Calculated results with some random noise added

## monoclinic HfO2, N_O substitutional defect paired with an extra Li atom between lattice sites at nearest-neighbour distance
approximate HSE06 results
fixed-charge binding energy (q = 0): 0.45 eV

## zinc-blende InP, beryllium on the indium site next to a vacant phosphorus site
approximate HSE06 results
binding energy (attraction positive) for Be_In(-1) + v_P(+3) → Be_In–v_P(+2): 1.03 eV

## bixbyite In2O3 (space group Ia-3), C on O's site next to Hf on In's site
approximate HSE06 results
remark: C_O–Hf_In(+7) may not be converged; C_O(+6) may not be converged
energy gain upon C_O(+6) + Hf_In(+1) → C_O–Hf_In(+7): -2.3 eV

## bulk 2H-WSe2, complex of substitutional Mo on the W sublattice and interstitial H
approximate HSE06 results
fixed-charge binding energy for Mo_W(0) + H_i(0) → Mo_W–H_i(0): 0.05 eV

## 4H-SiC (space group P63mc), nearest-neighbor pair of a C interstitial and an Al atom occupying a Si site
approximate HSE06 results
stabilization energy of the pair in Al_Si(-1) + C_i(+1) → Al_Si–C_i(0): 0.79 eV

## wurtzite BeO, vacancy of Be next to a vacancy of O
approximate HSE06 results
binding energy (Fermi level at the valence band's top): 0.61 eV

## rhombohedral LaAlO3, nearest-neighbor pair of a vacancy on the La site and Hf on the Al site
approximate HSE06 results
charge-conserving binding energy for Hf_Al(+1) + v_La(-3) → Hf_Al–v_La(-2): 0.84 eV

## wurtzite AlN (space group P63mc), one Ti atom in place of a host Al atom adjacent to the Zr-on-Al substitution
approximate HSE06 results
binding energy (positive if they attract) (Ti_Al(0) + Zr_Al(0) → Ti_Al–Zr_Al(0)): 0.72 eV

## zinc-blende GaAs, substitutional As on the Ga sublattice next to substitutional As on the Ga sublattice
approximate HSE06 results
fixed-charge binding energy (q = +3): 0.14 eV

## α-quartz SiO2, Hf on Si's site next to interstitial Cu
approximate HSE06 results
fixed-charge binding energy for Hf_Si(0) + Cu_i(+1) → Hf_Si–Cu_i(+1): 0.51 eV

## β-Ga2O3 (space group C2/m), Zn in place of one Ga atom next to the Ga vacancy
approximate HSE06 results
remark: Zn_Ga–v_Ga can rearrange into a lower defect; v_Ga can rearrange into a lower defect
binding energy for all-neutral constituents: 0.37 eV

## anatase TiO2, complex of fluorine at an oxygen site and fluorine on the oxygen site
approximate HSE06 results
binding energy of the neutral pair: -0.2 eV

## monoclinic ZrO2, complex of Si at a site normally held by Zr and Hf occupying one Zr site at nearest-neighbour separation
approximate HSE06 results
charge-neutral pair binding energy: -0.36 eV

## wurtzite GaN (space group P63mc), nearest-neighbour configuration of B substituting for Ga and the Li-on-Ga substitution
approximate HSE06 results
remark: the host may rearrange around B_Ga–Li_Ga(+2)
binding energy (positive if they attract) (B_Ga(+1) + Li_Ga(+1) → B_Ga–Li_Ga(+2)): 1.05 eV

## zinc-blende ZnS, Cl_S-V_S pair
approximate HSE06 results
binding energy for E_F pinned at the valence band's top: -0.41 eV

## wurtzite ZnO, S_O-Li_i pair
approximate HSE06 results
binding energy (positive if they attract) (S_O(0) + Li_i(+1) → S_O–Li_i(+1)): 0.68 eV

## diamond cubic Si, substitutional Ge on the Si site next to P substituting for Si
approximate HSE06 results
pair binding energy for a Fermi level at mid-gap: -0.1 eV

## zircon (ZrSiO4), Y at a Zr site beside substitutional P on the Si sublattice
approximate HSE06 results
binding energy of the neutral pair: 6.07 eV

## bixbyite Y2O3, F on the O site beside Al in place of one Y atom
approximate HSE06 results
binding energy for Al_Y(0) + F_O(-1) → Al_Y–F_O(-1): 0.63 eV

## h-BN (space group P63/mmc), one N atom in place of a host B atom paired with the V_B defect at nearest-neighbour distance
approximate HSE06 results
remark: v_B can rearrange into a lower defect
binding energy with the Fermi level at mid-gap: 1.67 eV

## MgO (space group Fm-3m), complex of an aluminum atom occupying a magnesium site and lithium substituting for magnesium
approximate HSE06 results
neutral complex dissociation energy: 6.62 eV

## zinc-blende ZnSe, complex of substitutional indium on the zinc sublattice and a nitrogen atom occupying a selenium site
approximate HSE06 results
neutral binding energy: 3.39 eV

## germanium, phosphorus at a germanium site beside boron at a germanium site
approximate HSE06 results
binding energy (positive if they attract) (Fermi level at the valence band's top): 0.6 eV

## zinc-blende AlAs, complex of substitutional Si on the Al sublattice and a Si atom occupying an Al site
approximate HSE06 results
defect-pair binding energy for Si_Al(+1) + Si_Al(+1) + 2 e⁻ → Si_Al–Si_Al(0): 0.37 eV

## alpha-SnO (space group P4/nmm), first-neighbour pair formed by a single F atom replacing O and one F atom in place of a host O atom
approximate HSE06 results
pair binding energy (F_O(+1) + F_O(+1) → F_O–F_O(+2)): -0.24 eV

## α-Al2O3, vacancy on the O sublattice with the O monovacancy as its nearest neighbour
approximate HSE06 results
remark: v_O–v_O(-4) may not be converged; the host may rearrange around v_O–v_O(-4)
stabilization energy of the pair in v_O(-2) + v_O(-2) → v_O–v_O(-4): 0.91 eV

## crystalline InGaZnO4, with Ga and Zn ordered in rows, Li on Zn's site next to interstitial H
approximate HSE06 results
neutral binding energy: 3.49 eV

## zinc-blende CdTe, vacancy of Cd next to a vacancy of Cd
approximate HSE06 results
remark: v_Cd–v_Cd can rearrange into a lower defect
binding energy when E_F lies at the conduction band's bottom: -0.84 eV

## beta-Si3N4, H_i-H_i pair
approximate HSE06 results
binding energy of the 0 complex: 3.62 eV

## SiGe, ordered as zinc blende (the real alloy is random), Sb-on-Si substitution and B at a site normally held by Ge on neighbouring sites
approximate HSE06 results
reaction energy gain for B_Ge(-1) + Sb_Si(+1) → B_Ge–Sb_Si(0): 0.49 eV